Machine-learning estimates, not calculations

hexagonal La (0001) on Hf5Te4 (110); ML-estimated r2SCAN+rVV10; work of separation per unit area 1.59 J/m^2
CoGa (110) on tetragonal BaTiO3 (210); ML-estimated r2SCAN+rVV10 (remark: this method failed a lab check: work of separation); work of separation per unit area 1.33 J/m^2
I4/mmm Pr2O2Te(101) on P-3m1 La2O2Se(0001); ML-estimated r2SCAN+rVV10; work of separation per unit area 0.8 J/m^2
PdTe (0001) on YNi2 (110); ML-estimated r2SCAN+rVV10; work of separation per unit area 3.51 J/m^2